Estimated by a model fitted to DFT

Compound	Theory	Remark	Result
HfGeO4(112)/BaZnOS(110) interface	surrogate r2SCAN+rVV10	-	separation work 1.9 J m-2
SrMg(111)/LaZn(110) interface	surrogate r2SCAN+rVV10	-	separation work 1.4 J m-2
NbSi2(0001)/Be(0001) interface	surrogate r2SCAN+rVV10	-	separation work 3 J m-2
Pm-3m HoMg(100) on Pnma ThS2(100)	surrogate r2SCAN+rVV10	this method failed a lab check: work of separation	separation work 2.2 J m-2
Ca(111) bonded to ReB2(11−20) (rhenium diboride type)	surrogate r2SCAN+rVV10	this method has passed no lab check, and failed one on pairs that react	ideal work of separation (W_sep) 3 J m-2
Be(10-11)/NdS2(100) interface	surrogate r2SCAN+rVV10	this method failed a lab check: work of separation	separation work 1.4 J m-2
P21/m TaSe3(10-1) on Fm-3m Cs2PtCl6(111)	surrogate r2SCAN+rVV10	this method failed a lab check: work of separation	separation work 0.2 J m-2
ZnV2O6(001)/HfSiO4(110) interface	surrogate r2SCAN+rVV10	-	separation work 1.7 J m-2